Predictions of a model fitted to DFT for materials that may not exist (not first-principles results)

When amorphous Ni46Au35P19 is calculated with ML-r²SCAN (remark: a learned potential made the glass), the material density is 12.3 g/cm3.